Estimates for ideal, clean interfaces

hexagonal Os(0001)/rhombohedral PdCoO2(0001) interface; ML-predicted r2SCAN+rVV10; work of separation 6.05 J/m²
cubic Ir(111)/cubic PrCd(100) interface; ML-predicted r2SCAN+rVV10; work of separation 4.25 J/m²
P-6m2 ZrTe(11-20) on Pm-3m SrTiO3(100); ML-predicted r2SCAN+rVV10 (remark: this method failed a lab check: work of separation); work of separation 1.7 J/m²
orthorhombic Cr3C2(001)/hexagonal Ta3AlC2(0001) interface; ML-predicted r2SCAN+rVV10; work of separation 5.39 J/m²
tetragonal CuInTe2(103)/orthorhombic FeAs2(010) interface; ML-predicted r2SCAN+rVV10; work of separation 0.84 J/m²
orthorhombic ZrSi2(001)/rhombohedral Bi2Te2Se(0001) interface; ML-predicted r2SCAN+rVV10 (remark: this method failed a lab check: work of separation); work of separation 0.58 J/m²
P63/mmc SrIn2P2(0001) on P63/mmc WS2(0001); ML-predicted r2SCAN+rVV10; work of separation 0.56 J/m²
orthorhombic BaPd(010)/cubic Pd(110) interface; ML-predicted r2SCAN+rVV10; work of separation 2.45 J/m²
Pm-3m SrHg(100) on Fm-3m NaI(100); ML-predicted r2SCAN+rVV10 (remark: this method failed a lab check: work of separation); work of separation 0.35 J/m²
I41/a BaMoO4(001) on R-3m NaHoS2(10-14); ML-predicted r2SCAN+rVV10; work of separation 0.78 J/m²
Fm-3m Co2FeSi(111) on P-3m1 Nd2O3(0001); ML-predicted r2SCAN+rVV10 (remark: this method failed a lab check: work of separation); work of separation 2.43 J/m²
cubic K(110)/orthorhombic CdP2(100) interface; ML-predicted r2SCAN+rVV10 (remark: this method failed a lab check: work of separation); work of separation 0.66 J/m²
rhombohedral Sb2Te3(0001)/cubic SrCl2(111) interface; ML-predicted r2SCAN+rVV10; work of separation 0.19 J/m²
tetragonal Hf3Ge2(100)/cubic Nb3Al2C(100) interface; ML-predicted r2SCAN+rVV10; work of separation 4.67 J/m²
cubic LaZn(100)/hexagonal Ru2B3(10-11) interface; ML-predicted r2SCAN+rVV10; work of separation 3.27 J/m²
TiAl-terminated Ti3AlN(001) (antiperovskite type)/Sn(100) interface; ML-predicted r2SCAN+rVV10 (remark: this method has passed no lab check, and failed one on pairs that react); work of separation 2.18 J/m²
cubic ZnGa2O4(110)/cubic BeS(110) interface; ML-predicted r2SCAN+rVV10; work of separation 1.41 J/m²
hexagonal Ta2GaC(0001)/hexagonal Ta4AlC3(0001) interface; ML-predicted r2SCAN+rVV10; work of separation 6.4 J/m²
cubic Au(111)/tetragonal LuPO4(100) interface; ML-predicted r2SCAN+rVV10 (remark: this method failed a lab check: work of separation); work of separation 0.58 J/m²
I4/mcm CoSn2(110) on Pnma AlO2H(100); ML-predicted r2SCAN+rVV10 (remark: this method failed a lab check: work of separation); work of separation 0.45 J/m²
cubic TiIr3(110)/cubic TbMg(100) interface; ML-predicted r2SCAN+rVV10; work of separation 4.44 J/m²
cubic CuAu3(100)/rhombohedral Al2O3(0001) interface; ML-predicted r2SCAN+rVV10 (remark: this method failed a lab check: work of separation); work of separation 1.17 J/m²
cubic Co(100)/cubic InSb(110) interface; ML-predicted r2SCAN+rVV10 (remark: this method failed a lab check: work of separation); work of separation 2.14 J/m²
cubic CoSi2(111)/orthorhombic RbO(011) interface; ML-predicted r2SCAN+rVV10 (remark: this method failed a lab check: work of separation); work of separation 0.7 J/m²